All values below are estimates from a machine-learned model of what the named method would give, not calculations or measurements. Some random noise has been added.

In the case of a single silver interstitial trapped by a vacancy whose nearest neighbours include three Se in diamond-cubic Ge (Fd-3m) (remark: all defects neutral), the interstitial-to-cluster binding energy from estimated HSE is 2.3 eV.
For a Na$_{Ge}$-Hf$_{Si}$ pair in zincblende Si$_{0.5}$Ge$_{0.5}$ (ordered alloy), the estimated HSE binding energy E$_{b}$ for neutral pair from neutral constituents (energy cost of separating the pair) is 2.7 eV.
In the estimated HSE description of the Fe_i–Co_Si center in Si-I, the binding energy (positive if they attract) (between neutral defects) is 1.9 eV.
The value we adopt for the estimated HSE binding energy (positive if they attract) (between neutral defects) of the cobalt-aluminum pair (Co_{Si}–Al_{Si}) in diamond cubic Si is -0.12 eV.
We consider a vacancy decorated with two In and one P on adjacent substitutional sites in silicon (Si), for which the estimated HSE total binding energy (fully separated minus clustered, neutral charge states throughout) is about 5.30 eV.
Density functional theory with estimated HSE puts the interstitial detachment energy (cost of moving the added interstitial far from the cluster, all species neutral) for a vacancy whose nearest neighbours include three Zn in diamond-cubic Ge (Fd-3m) with copper at an interstitial site attached at 2.11 eV.
